crystal; symmetry; functional; C13 [GPa]
C7H14ClNS2Sn; P-1; ML-r2SCAN+rVV10; 6